Estimated by a model fitted to DFT

| compound | theory | remark | W_sep [J/m2] |
|---|---|---|---|
| Os(101̄0) (P6₃/mmc) with a Nb₆C₅(021) (C2/m) overlayer | ML-predicted r²SCAN+rVV10 | - | 4.1 |
| YScO₃(110) (Pnma) with a Pt(110) (Fm3̄m) overlayer | ML-predicted r²SCAN+rVV10 | this method failed a lab check: work of separation | 1.6 |
| SnSe(100) (Pnma) with a MgB₉N(0001) (R3̄m) overlayer | ML-predicted r²SCAN+rVV10 | - | 0.9 |
| WSi₂(001) (I4/mmm) with a Ru₂B₃(101̄2) (P6₃/mmc) overlayer | ML-predicted r²SCAN+rVV10 | - | 3.8 |
| R-3m KErS2(0001) on I4/mcm TlInSe2(100) | ML-predicted r²SCAN+rVV10 | - | 0.3 |
| ZnTiO₃(0001) (R3̄) with a Mg₂Si(111) (Fm3̄m) overlayer | ML-predicted r²SCAN+rVV10 | - | 1.6 |
| TaB₂(0001) (P6/mmm) with a NiB(110) (Cmcm) overlayer | ML-predicted r²SCAN+rVV10 | - | 4.9 |
| RbLaS₂(0001) (R3̄m) with a SrGeTeO₆(112̄2) (P312) overlayer | ML-predicted r²SCAN+rVV10 | - | 0.3 |
| TbZn(111) (Pm3̄m) with a Hf₃Al₃C₅(0001) (P6₃/mmc) overlayer | ML-predicted r²SCAN+rVV10 | - | 2.7 |
| Rb₂Se(111) (Fm3̄m) with a GeTe(100) (Fm3̄m) overlayer | ML-predicted r²SCAN+rVV10 | - | 0.2 |
| NiSi₂(111) (Fm3̄m) with a V₃Si(100) (Pm3̄n) overlayer | ML-predicted r²SCAN+rVV10 | - | 3.7 |
| I4/mmm In(001) on I4/mmm Gd2BiO2(101) | ML-predicted r²SCAN+rVV10 | - | 0.7 |
| Fm-3m LaBi(100) on I4/mmm In(101) | ML-predicted r²SCAN+rVV10 | - | 0.9 |
| Sr(111)/LaAlO₃(101̄0) (rhombohedral perovskite type) interface | ML-predicted r²SCAN+rVV10 | this method failed a lab check: a work of adhesion's change between two substrates | 0.9 |
| MoP₂(111) (Cmc2₁) with an Ac(111) (Fm3̄m) overlayer | ML-predicted r²SCAN+rVV10 | - | 2.7 |
| Cmcm Hf3AlN(010) on F-43m SiGe(110) | ML-predicted r²SCAN+rVV10 | this method failed a lab check: work of separation | 3.7 |